Estimated by a model fitted to DFT

ML-predicted r2SCAN+rVV10 gives Co2MnSi(111) (Fm-3m) on cadmium bromide (0001) (P63mc) (remark: this method failed a lab check: work of separation) a work of separation of 0.6 J/m².
ML-predicted r2SCAN+rVV10 predicts that cadmium(0001) (P63/mmc) on MgAl2Se4(0001) (R-3m) (remark: this method failed a lab check: work of separation) has a work of separation of 0.3 J/m².
ML-predicted r2SCAN+rVV10 gives F-43m CdSe(110) on R-3m CuAlO2(01-12) a work of separation of 0.7 J/m².
ML-predicted r2SCAN+rVV10 gives iron(100) (Im-3m) on Ti2AlN(0001) (P63/mmc) a work of separation of 4.6 J/m².
ML-predicted r2SCAN+rVV10 predicts that Pm-3m Ca3PN(110) on P42/mnm CoF2(100) has a work of separation of 1.1 J/m².
ML-predicted r2SCAN+rVV10 gives lanthanum monosulfide (100) (Fm-3m) on lead zirconate (001) (Pbam) (remark: this method failed a lab check: work of separation) a work of separation of 2.1 J/m².
ML-predicted r2SCAN+rVV10 predicts that strontium oxide (100) (Fm-3m) on Ta3I7(001) (Cmce) has a work of separation of 0.3 J/m².
ML-predicted r2SCAN+rVV10 gives CuRhO2(10-14) (R-3m) on bismuth phosphate (0001) (P3121) a work of separation of 1 J/m².
ML-predicted r2SCAN+rVV10 gives zirconium disilicide (021) (Cmcm) on iridium(110) (Fm-3m) a work of separation of 5 J/m².
ML-predicted r2SCAN+rVV10 predicts that Ti5Te4(110) (I4/m) on cadmium tin arsenide (110) (I-42d) (remark: this method failed a lab check: work of separation) has a work of separation of 0.7 J/m².
ML-predicted r2SCAN+rVV10 gives niobium nitride (10-10) (P-6m2) on terbium arsenide (100) (Fm-3m) a work of separation of 1.4 J/m².
ML-predicted r2SCAN+rVV10 predicts that Mn2Au(110) (I4/mmm) on tantalum digermanide (10-11) (P6222) has a work of separation of 2.4 J/m².